Please note that all values here are machine-learned estimates of the indicated method's results, not actual calculations or measurements. Some random noise has been added.

[ML-estimated r2SCAN] The segregation energy (best interface site versus semiconductor bulk, negative values favour pile-up) for a single Sb atom replacing Si at the boundary between Si(001) and a film of Ti2In5 (remark: an idealized interface) is -0.79 eV.
Within the ML-estimated HSE06 approximation, the pair binding energy for a complex of an empty Sb lattice site and an extra Ti atom between lattice sites at nearest-neighbour separation in GaSb (remark: all defects neutral) takes the value about 1.86 eV.
The ML-estimated HSE06 functional places the pair binding energy (neutral charge states, negative if unbound) for Li on the Si sublattice and the Mo-on-Si substitution side by side in silicon at 2.1 eV.
Applied to Bi occupying one Si site at the plane of contact between Zr5Ge3 (Mn5Si3 type) and Si(001) (remark: an idealized interface), ML-estimated r2SCAN gives the interface segregation energy (lowest-energy interface site minus semiconductor bulk site) as about -1.68 eV.
The table lists the ML-estimated r2SCAN dopant segregation energy (best interface site relative to the semiconductor interior, negative if the interface is preferred) for the Mg_Si substitutional defect at the buried interface of Au-covered Si(110) (remark: an idealized interface) as about -3.2 eV.
Estimated neutral complex binding energy for F occupying one Ge site directly beside a single Zn interstitial in SiGe, ordered as zinc blende (the real alloy is random) (ML-estimated HSE06): about 3.62 eV.
The ML-estimated r2SCAN result for the bulk-to-interface transfer energy (dopant energy at the best interface site minus that in the semiconductor) of a single Al interstitial placed at the amorphous Ho2Si2O7-on-Si(001) interface (remark: an idealized interface; a learned potential made the glass) is -5.8 eV.
[ML-estimated HSE06] The neutral binding energy (referenced to the two isolated neutral defects, positive if pairing is favoured) for the W-on-Al substitution directly beside F at an interstitial site in rhombohedral LaAlO3 is 3.0 eV.
[ML-estimated HSE06] The neutral-pair binding energy (positive when the pair is more stable than its separate neutral parts) for Si substituting for O directly beside Bi on the O sublattice in α-Al2O3 is 1.77 eV.
